Predictions of a model fitted to DFT for real and hypothetical materials (not first-principles results).

(101)-oriented Sc₁₂IrIn₃ surface (P4/mmm) / ML-r2SCAN meta-GGA / specific surface energy 1.33 J m-2
MgInPt2 (P4/mmm), neutral Mg vacancy, Mg-rich / ML-r2SCAN meta-GGA / formation energy E_f 2.09 eV
film of molybdenum mononitride on 4H-SiC(0001) / ML-r2SCAN with HSE06 band edges (remark: this method failed a lab check) / electron barrier height 1.41 eV
CdBi₂Se₂S₂ (R3̄m) / ML-r2SCAN+rVV10 / estimated bandgap energy 0.97 eV
BiO(AsO₄) (P4/n), vacant As site / ML-HSE06 hybrid DFT (remark: further charges may be stable) / charge-state transition level (0/-1) referenced to the VBM 2.12 eV
(221)-oriented LiCu₃ surface (Pm3̄m) / ML-r2SCAN meta-GGA / specific surface energy 1.34 J m-2
C₁₀H₁₀Cl₄N₄Mg (C2/c) / ML-r2SCAN+rVV10 / m_h 6.2 m_0
clinopyroxene CaMgGe₂O₆, Al incorporated on the Ge sublattice / ML-HSE06 hybrid DFT (remark: further charges may be stable) / charge-state transition level (0/-1) referenced to the VBM 1.27 eV
Sr4HfTiGe2O12 (P3221) / ML-r2SCAN meta-GGA / total (electronic + ionic) dielectric constant 36.7
Eu(NbO₃)₂ (P3̄m1) / ML-HSE06 hybrid DFT / estimated bandgap energy 0.78 eV
PdCoO₂(0001) [R3̄m]/CaZn₂As₂(0001) [P3̄m1] / ML-r2SCAN+rVV10 (remark: this method failed a lab check) / ideal work of separation (W_sep) 2.96 J m-2
bcc Ru, Sr as a dilute alloying solute / ML-r2SCAN meta-GGA / solution energy E_sol (elemental solute reference) 4.28 eV
(001)-oriented LiSn₄Rh₅ surface (I4/m) / ML-r2SCAN meta-GGA / work function 4.17 eV
Mg₄SiSn₃P₈ (P4₁2₁2) / ML-HSEsol (remark: without LO-TO splitting) / highest optical phonon frequency at Γ 445 cm-1
Zn (Im-3m), dilute Pt solute / ML-r2SCAN meta-GGA / solution energy E_sol (elemental solute reference) -1.15 eV
(010)-oriented SrTa₂O₆ surface (Pbam) / ML-BEEF-vdW, on RPBE's structures / E_ads(O) from BEEF-vdW 2.77 eV
SrSc₂Ga₉ (R3̄m) / ML-r2SCAN meta-GGA / G 26.6 GPa
(103)-oriented Co₄NiIr₄ surface (I4/mmm) / ML-RPBE / RPBE-calculated oxygen adsorption energy ΔE_O* 0.09 eV
amorphous In₀.₃₅Si₀.₁₅Te₀.₄₃Se₀.₀₇ / ML-r2SCAN with HSE06's shift (remark: a learned potential made the glass; this method failed a lab check) / estimated Tauc optical gap 0.69 eV
ErH2 on Si(110), with segregated Zr / ML-r2SCAN meta-GGA / interfacial energy 0.24 J m-2
amorphous Co60Al25Ti15 oxide / ML-r2SCAN meta-GGA (remark: a learned potential made the glass) / low-frequency dielectric constant 13.9
amorphous Sb66Sc28Al6 oxynitride with 17% N / ML-r2SCAN meta-GGA (remark: a learned potential made the glass) / ΔE_form -1.96 eV atom⁻¹
NiTiTeO6 (P3), at 300 K / ML-r2SCAN meta-GGA / κ_lat without phonon-isotope scattering 8.8 W/m·K
amorphous Nb₀.₅₆Ta₀.₄₄O₂.₅ / ML-r2SCAN+rVV10 (remark: a learned potential made the glass) / per-atom formation energy -2.92 eV atom⁻¹